Estimates from a network trained on simulations for possibly hypothetical materials (not calculations):

ML-DFT (r2SCAN) predicts that V3Au deposited on a-Al2O3 (remark: a learned potential made the glass; this method failed a lab check) has an effective work function of 4.15 eV.
ML-DFT (r2SCAN) gives crystalline PdW on amorphous Al2O3 with 4.5 O/nm² between them (remark: a learned potential made the glass; this method failed a lab check) an effective work function of 5.00 eV.
ML-DFT (r2SCAN) predicts that crystalline IrC deposited on a-HfO2 (remark: a learned potential made the glass; this method failed a lab check) has an effective work function of 4.65 eV.
ML-DFT (r2SCAN) predicts that Pt3Lu on amorphous Al2O3 (remark: a learned potential made the glass; this method failed a lab check) has an effective work function of 4.68 eV.
ML-DFT (r2SCAN) gives crystalline YZrN2 deposited on a-Al2O3 (remark: a learned potential made the glass; this method failed a lab check) an effective work function of 3.07 eV.
ML-DFT (r2SCAN) predicts that crystalline V3TiN4 deposited on a-ZrO2 (remark: a learned potential made the glass; this method failed a lab check) has an effective work function of 3.81 eV.
ML-DFT (r2SCAN) gives Re3Mn deposited on a-HfO2 (remark: a learned potential made the glass; this method failed a lab check) an effective work function of 4.05 eV.
ML-DFT (r2SCAN) gives Ir3Mg deposited on a-SiO2 (remark: a learned potential made the glass; this method failed a lab check) an effective work function of 3.71 eV.
ML-DFT (r2SCAN) predicts that largely disordered LaZr on amorphous HfO2 (remark: a learned potential made the glass; this method failed a lab check) has an effective work function of 3.34 eV.
ML-DFT (r2SCAN) gives crystalline Ta3CrC4 on amorphous ZrO2 with 4.5 O/nm² between them (remark: a learned potential made the glass; this method failed a lab check) an effective work function of 3.91 eV.
ML-DFT (r2SCAN) predicts that MnNb deposited on a-HfO2, with 4.5 interfacial O atoms per nm² (remark: a learned potential made the glass; this method failed a lab check) has an effective work function of 4.10 eV.
ML-DFT (r2SCAN) gives crystalline NbZr deposited on a-Al2O3, with 4.5 interfacial O atoms per nm² (remark: a learned potential made the glass; this method failed a lab check) an effective work function of 3.69 eV.